Estimates from a network trained on simulations for materials that may not exist

According to ML-r2SCAN+U+rVV10, Rb3CeBr6 (P2_1/c) has an average electron effective mass of 48 mₑ. According to ML-r²SCAN, Zn0.61Ba0.39O0.45N0.37 glass (remark: a learned potential made the glass) has an ε_s of 16.5. According to ML-r2SCAN+rVV10, Co2Al9(001) (P2_1/c) deposited on Cu2CdSnS4(103) (I-42m) (remark: this method failed a lab check) has a work of separation W_sep of 1.94 J m-2. According to ML-r²SCAN, glassy Fe71P15Ni14 (remark: a learned potential made the glass) has a ΔE_f of -0.08 eV/atom. At the ML-r2SCAN+rVV10 level, In3GaAsS5 (Pmm2) shows a bulk modulus of 37.4 GPa. At the ML-r2SCAN with HSE06's shift level, amorphous Si56Al44 oxynitride with 49% N (remark: a learned potential made the glass; this method failed a lab check) shows a predicted optical band gap E_g from the Tauc plot of 5.08 eV. According to ML-HSE06, the N_O defect in LuOF (P4/nmm) (remark: further charges may be stable) has a (0/1−) level relative to the valence band maximum of 2.19 eV. According to ML-HSE06, the In_O defect in MgMoTeO6 (P2_12_12) (remark: further charges may be stable) has a (0/1−) level relative to the valence band maximum of 3.20 eV.